Within ML-DFT-r2SCAN, amorphous Si34Fe26Y21Zr19 oxynitride with 49% N (remark: a learned potential made the glass) is found to have a static dielectric constant of 17.

Sc2CaS4 (No. 62) was studied in ML-r2SCAN+rVV10, where its shear modulus equals 43 GPa.

Ba3HfSn5O13 (P-1) was studied in ML-DFT-HSE06 (remark: without LO-TO splitting), where its highest zone-center phonon frequency equals 756 cm-1.

Within ML-r2SCAN+rVV10 with HSE06 band edges, LaSn3(100) [Pm-3m] deposited on Lu2WO6(101) [P2/c] (remark: this method failed a lab check) is found to have an electron barrier of 0.4 eV.

Within ML-r2SCAN+D4, ordered PbTe0.2S0.8 (No. 87) is found to have a bulk modulus of 53 GPa.

Within ML-r2SCAN+rVV10, Rh(001) on Ti-ended Ti2GaC(0001) (211 MAX structure) (remark: this method failed a lab check) is found to have a work of separation of 6.4 J/m².

Mo2DyKO8 (No. 60) was studied in ML-DFT-r2SCAN, where its hole mass equals 4 m_e.

Within ML-DFT-r2SCAN, Pd18Sn3Ni4Sc4La (No. 123) is found to have a plasma frequency of 2.7 eV.

Within ML-r2SCAN+D3, amorphous Sb10Si5Se36Te49 (remark: a learned potential made the glass) is found to have a predicted gap without tail states of 1.0 eV.

Zn4AgBa2Ge3 (No. 115) was studied in ML-DFT-r2SCAN, where its plasma frequency equals 3.5 eV.

Within ML-DFT-r2SCAN, Ra and Ta on each other's sites in Ra5Ta4O15 (P-3m1) (charge: 0) is found to have an energy to exchange two nearby atoms of 5.5 eV.

Within ML-HSE06, on the structure from r2SCAN+rVV10, boron monosulfide (No. 186) is found to have an electronic permittivity in HSE06 of 5.9.